Estimates for ideal, clean interfaces

PtIn2(110) [Fm-3m] on a ScAlN2(100) [Pmc21] [wurtzite (11-20)] substrate
functional: ML-estimated r²SCAN+rVV10
remark: this method failed a lab check: work of separation
work of separation per unit area: 1.15 J/m²

ZnGa2O4(100) [Fd-3m] on a LaOF(100) [P4/nmm] substrate
functional: ML-estimated r²SCAN+rVV10
work of separation per unit area: 1.5 J/m²